compound & space group & system & functional & remark & result \\
\hline
MgTl2V6I2O16 & P212121 & - & ML-GW (G0W0@HSE06) & - & predicted band-gap energy 3.66 eV \\
junction between In$_{x}$Ga$_{1-x}$As (x = 0.3125) and In$_{0.3125}$Al$_{0.5625}$Ga$_{0.125}$P on a (001) GaAs substrate & - & - & ML-HSE06 + SOC & this method failed a lab check & valence band offset E$_{v}$(In$_{0.3125}$Ga$_{0.6875}$As) − E$_{v}$(In$_{0.3125}$Al$_{0.5625}$Ga$_{0.125}$P) 0.87 eV \\
a-Ta$_{0.32}$Zr$_{0.32}$Y$_{0.2}$Hf$_{0.16}$O$_{2.06}$ & - & - & ML-r2SCAN+rVV10 & a learned potential made the glass & ρ 7.02 g/cm^3 \\
orthorhombic Pd$_{6}$SeS$_{4}$Br & Pmmm, No. 47 & - & ML-r2SCAN+rVV10 & - & E$_{form}$ -0.40 eV atom⁻¹ \\
Si$_{0.8}$Hf$_{0.2}$O$_{1.71}$N$_{0.19}$ deposited on InAs & - & - & ML-r2SCAN with hybrid band edges & a learned potential made the glass; this method failed a lab check & electron injection barrier 4.60 eV \\
cubic Al$_{2}$Si$_{2}$O$_{7}$ & Fd$\bar{3}$m, No. 227 & interstitial aluminum (Al$_{i}$) diffusion, ion charge: 2, path: the easiest & ML-r2SCAN+rVV10 on a learned potential's paths & - & diffusion energy barrier 1.59 eV \\
hexagonal OsMn$_{6}$Li & P$\bar{6}$m2, No. 187 & - & ML-PBEsol & - & E$_{form}$ 0.11 eV atom⁻¹ \\
Ca5Au3 on AlGaN2(10-10) & - & - & ML-r2SCAN with HSE06 band edges & this method failed a lab check & electron injection barrier 1.97 eV \\
SrSnO3/LaScO3 on KTaO3(001) & - & - & an ML model of a dielectric-dependent hybrid + SOC & this method failed a lab check & conduction band offset E$_{c}$(LaScO$_{3}$) − E$_{c}$(SrSnO$_{3}$) 2.46 eV \\
triclinic SnLi$_{2}$CaSeS$_{3}$ & P1, No. 1 & missing sulfur atom, Δμ at the growth limit of lowest defect ΔH$_{f}$ & ML-r2SCAN+rVV10 with HSE06 band edges & further charges may be stable & E$_{form}$ (E$_{F}$ at midgap) 1.29 eV \\
Ag5SmSe4 & C2/m & - & ML-HSEsol & - & electronic part of the relative permittivity (ε$_{el}$) 8.8 \\
rhombohedral TiLuO$_{3}$ & R$\bar{3}$, No. 148 & neutral missing oxygen atom, O-rich chemical potentials & ML-r2SCAN+rVV10 & - & formation energy E$_{f}$ 6.72 eV \\